These calculated values have been blurred a little, so none is exact.

Applied to bismuth replacing germanium or silicon at the interface between the Ge layer and the Si₀.₂₅Ge₀.₇₅(001) substrate (1.59 × 10¹⁴ atoms per square centimeter) (remark: the alloy is an ordered stand-in), approximate r2SCAN gives the E_seg (relative to bulk Si₀.₂₅Ge₀.₇₅) as about -0.03 eV.
Property: ΔE_seg (bulk Si → interface); system: F as an interstitial at the interface of Ge on Si(111) (1.95×10¹⁴ per cm²) (remark: another sort of site lies lower); approximate r2SCAN value: about -0.03 eV.
As for substitutional Sn on Ge or Si sites at the Ge/Si(110) interface (0.8 × 10¹⁴ atoms per square centimeter), the ΔE_seg (bulk Si → interface) with approximate r2SCAN comes out at about 0.0 eV.
We consider Pb in place of Ge or Si at the interface of Si0.75Ge0.25 on Si(110) (0.6×10¹⁴ per cm²) (remark: the alloy is an ordered stand-in), for which the approximate r2SCAN ΔE_seg (bulk Si → interface) is about -0.1 eV.
Approximate r2SCAN E_seg (relative to bulk In₀.₅Al₀.₅As) for In₀.₅Al₀.₅As on (001) In₀.₅Ga₀.₅As with Sb substitution for As at the interface (1.44 × 10¹⁴ atoms per square centimeter): -0.1 eV.
Turning to substitutional Be on the Si site at the GaP/Si(001) interface (0.84 × 10¹⁴ atoms per square centimeter), the approximate r2SCAN ΔE_seg (bulk Si → interface) amounts to -1.39 eV.
What does approximate HSE06 give for the E_seg (relative to bulk GaAs) of Ga- or In-site Sc at the In₀.₂₅Ga₀.₇₅As-on-GaAs(001) interface (1.56 × 10¹⁴ atoms per square centimeter)? about -0.2 eV.
This section concerns substitutional Pb on Ge or Si sites at the Ge/Si(001) interface (0.84 × 10¹⁴ atoms per square centimeter), whose ΔE_seg (bulk Si → interface) in approximate r2SCAN is about -0.11 eV.
With exchange and correlation described by approximate r2SCAN, the E_seg (relative to bulk Al₀.₅Ga₀.₅As) for Al- or Ga-site Zn at the Al₀.₅Ga₀.₅As-on-GaAs(001) interface (1.56 × 10¹⁴ atoms per square centimeter) is about -0.10 eV.
As for substitutional Mg on Ge or Si sites at the Si₀.₇₅Ge₀.₂₅/Si(001) interface (1.69 × 10¹⁴ atoms per square centimeter) (remark: the alloy is an ordered stand-in), the E_seg (relative to bulk Si₀.₇₅Ge₀.₂₅) with approximate r2SCAN comes out at about 0.08 eV.
Our approximate r2SCAN estimate of the ΔE_seg (bulk Si → interface) for substitutional Mg on Ge or Si sites at the Si₀.₅Ge₀.₅/Si(111) interface (1.95 × 10¹⁴ atoms per square centimeter) (remark: the alloy is an ordered stand-in) is about -0.50 eV.
Going by approximate HSE06, the ΔE_seg (bulk Ge → interface) for Zn in place of Ge at the interface of GaAs on Ge(110) (1.46×10¹⁴ per cm²) should be about -0.2 eV.
With approximate r2SCAN, the ΔE_seg (bulk Ge → interface) for substitutional In on Ge or Si sites at the Ge/Si(110) interface (0.8 × 10¹⁴ atoms per square centimeter) is -0.01 eV.
Based on approximate r2SCAN, the ΔE_seg (bulk Si → interface) for Mg in place of Ge or Si at the interface of Ge on Si(110) (1.59×10¹⁴ per cm²) is estimated at -1.1 eV.
Approximate r2SCAN | In in place of Ge or Si at the interface of Si on Si0.75Ge0.25(001) (1.66×10¹⁴ per cm²) (remark: the alloy is an ordered stand-in) | ΔE_seg (bulk Si → interface) | -0.2 eV
Next is substitutional Mg on Ge or Si sites at the Si₀.₅Ge₀.₅/Si(110) interface (1.19 × 10¹⁴ atoms per square centimeter) (remark: another sort of site lies lower; the alloy is an ordered stand-in), where approximate r2SCAN puts the ΔE_seg (bulk Si → interface) at -0.4 eV.
